Estimates for ideal, clean interfaces

| formula | theory | remark | ideal work of separation [J/m²] |
|---|---|---|---|
| Y(0001)/Ti-ended 211 MAX-type Ti$_{2}$SC(0001) stack | ML-r2SCAN+rVV10 | this method has passed no lab check, and failed one on pairs that react | 2.91 |
| hexagonal CdBr$_{2}$(0001) [4H polytype]/cubic BaSnO$_{3}$(110) | ML-r2SCAN+rVV10 | - | 0.33 |